compound	method	remark	work per unit area to separate the interface into two free surfaces [J m-2]
cubic TiN(100)/orthorhombic Ag2SO4(011)	ML-r2SCAN+rVV10	this method failed a lab check	1.36
cubic Ir(111)/rhombohedral Ga2O3(0001)	ML-r2SCAN+rVV10	this method failed a lab check	1.50